Estimates for ideal, clean interfaces

ML-predicted r2SCAN+rVV10 run on Pm-3m ErMg(110) on Pm-3m Na3OCl(110) (remark: this method failed a lab check: work of separation) finished: work of separation W_sep = 1.08 J m-2
ML-predicted r2SCAN+rVV10 run on tetragonal SrNb4O6(001) on B1 LiF(100) (remark: this method failed a lab check: work of separation) finished: work of separation W_sep = 0.98 J m-2
ML-predicted r2SCAN+rVV10 run on Cmce Ga(111) on R-3m Bi2Te3(0001) (remark: this method failed a lab check: work of separation) finished: work of separation W_sep = 0.55 J m-2
ML-predicted r2SCAN+rVV10 run on hexagonal Zr(10-11) on orthorhombic BaZnOS(110) (remark: this method failed a lab check: work of separation) finished: work of separation W_sep = 3.04 J m-2
ML-predicted r2SCAN+rVV10 run on orthorhombic BaZnOS(110) on tetragonal NiF2(100) finished: work of separation W_sep = 1.05 J m-2
ML-predicted r2SCAN+rVV10 run on hexagonal Be(0001) on cubic CdTe(111)B (remark: this method failed a lab check: work of separation) finished: work of separation W_sep = 0.56 J m-2
ML-predicted r2SCAN+rVV10 run on 4H SiC(11-20) on orthorhombic perovskite YScO3(110) finished: work of separation W_sep = 2.86 J m-2
ML-predicted r2SCAN+rVV10 run on cubic SiC2N4(110) on chalcopyrite AgAlTe2(101) finished: work of separation W_sep = 0.54 J m-2
ML-predicted r2SCAN+rVV10 run on Fm-3m Au(110) on R-3m CuCrO2(1-102) (remark: this method failed a lab check: work of separation) finished: work of separation W_sep = 1.31 J m-2
ML-predicted r2SCAN+rVV10 run on I4/mmm NbPd3(101) on Fd-3m LiGa(111) finished: work of separation W_sep = 2.65 J m-2
ML-predicted r2SCAN+rVV10 run on trigonal CaZn2As2(10-11) on rhombohedral MgCN2(01-12) finished: work of separation W_sep = 0.43 J m-2
ML-predicted r2SCAN+rVV10 run on Fd-3m Bi2Ru2O7(100) on Fd-3m Y2Ti2O7(100) (remark: this method failed a lab check: work of separation) finished: work of separation W_sep = 1.52 J m-2
ML-predicted r2SCAN+rVV10 run on hexagonal TiB2(0001) on cubic PtAl(100) finished: work of separation W_sep = 4.31 J m-2
ML-predicted r2SCAN+rVV10 run on HfGeO4(001) with a K(110) overlayer (remark: this method failed a lab check: a work of adhesion's change between two substrates) finished: work of separation W_sep = 0.73 J m-2
ML-predicted r2SCAN+rVV10 run on face-centered cubic Pd(100) on tetragonal Zr3Ge(100) finished: work of separation W_sep = 4.72 J m-2
ML-predicted r2SCAN+rVV10 run on face-centered cubic Pd(100) on orthorhombic SrHfO3(010) (remark: this method failed a lab check: work of separation) finished: work of separation W_sep = 1.5 J m-2
ML-predicted r2SCAN+rVV10 run on face-centered cubic Pb(111) on cubic Pd16S7(110) finished: work of separation W_sep = 2.24 J m-2
ML-predicted r2SCAN+rVV10 run on Ta2C(01−11) with a RuAl(110) overlayer (remark: this method has passed no lab check, and failed one on pairs that react) finished: work of separation W_sep = 4.34 J m-2
ML-predicted r2SCAN+rVV10 run on orthorhombic Fe3Al2Si4(001) on cubic MgAu(100) finished: work of separation W_sep = 2.53 J m-2
ML-predicted r2SCAN+rVV10 run on Cmcm NiB(111) on Fm-3m Al(110) finished: work of separation W_sep = 2.27 J m-2
ML-predicted r2SCAN+rVV10 run on C-terminated Ti3AlC(111) with an Ir(111) overlayer (remark: this method has passed no lab check, and failed one on pairs that react) finished: work of separation W_sep = 5.13 J m-2
ML-predicted r2SCAN+rVV10 run on I4/m Nb4N5(100) on Pm-3n W(111) finished: work of separation W_sep = 4.32 J m-2
ML-predicted r2SCAN+rVV10 run on tetragonal Ta2Si(101) on cubic Mo3Ge(100) finished: work of separation W_sep = 4.89 J m-2
ML-predicted r2SCAN+rVV10 run on R-3m KErTe2(10-14) on F-43m ScNiBi(110) finished: work of separation W_sep = 0.99 J m-2